Surrogate-model predictions

α-Al2O3, zirconium at an aluminum site paired with a C_i interstitial by ML-estimated HSE06 (remark: shallow levels aren't counted) -> location of ε(-2/-3) above the valence band edge 7.62 eV
monoclinic HfO2, interstitial H adjacent to the Cr interstitial by estimated HSE06 (remark: shallow levels aren't counted) -> +5/+4 level relative to the VBM 0.9 eV
monoclinic ZrO2, first-neighbour pair formed by substitutional Na on the Zr site and one Cu atom in an interstitial position by ML-predicted HSE06 (remark: shallow levels aren't counted) -> E(-2/-4) − E_VBM 5.19 eV
zincite (ZnO), complex of tin at a zinc site and a Ti_Zn substitution by ML-HSE06 (remark: shallow levels aren't counted) -> (+4/+2) level measured from the valence band maximum 1.47 eV
4H-SiC, Be_Si-Te_Si complex by surrogate HSE06 (remark: shallow levels aren't counted) -> +1/0 level relative to the VBM 0.3 eV
β-Si3N4, single O interstitial next to Y at a site normally held by Si by surrogate HSE06 (remark: shallow levels aren't counted) -> (+1/0) level measured from the valence band maximum 0.31 eV
diamond cubic Si [Fd-3m], O on Si's site next to interstitial vanadium (V, which isn't a vacancy) by surrogate HSE (remark: shallow levels aren't counted) -> acceptor level (0/1-) above E_v 1.02 eV
beta-Ga2O3 [C2/m], complex of Ca at a Ga site and a N atom at an interstitial site by ML-estimated HSE06 (remark: shallow levels aren't counted) -> ε(+2/+1) referenced to the valence band edge 0.47 eV
Hf0.5Zr0.5O2 in hafnia's polar orthorhombic form, with Hf and Zr in alternate (001) planes, Cr_i defect and an extra Li atom between lattice sites side by side by ML-predicted HSE06 (remark: shallow levels aren't counted) -> +1/0 charge-state transition energy above the VBM 4.66 eV
wurtzite AlN [P63mc], As_N-Ge_Al pair by ML-estimated HSE06 (remark: shallow levels aren't counted) -> +2/+1 thermodynamic level (from VBM) 0.55 eV
wurtzite GaN, K on Ga's site next to a vacancy of N by ML-estimated HSE06 (remark: shallow levels aren't counted) -> transition level above valence band (+3/+1) 0.18 eV
periclase (MgO), N on the O sublattice and the Be_i defect on neighbouring sites by estimated HSE06 (remark: shallow levels aren't counted) -> transition level for +1/-1 relative to the VBM 6.28 eV
InGaZnO4 [P2/m], complex of Ag replacing a Zn atom and substitutional Nb on the In sublattice, an ordered alloy by surrogate HSE06 (remark: shallow levels aren't counted) -> +2/+1 level relative to the VBM 0.42 eV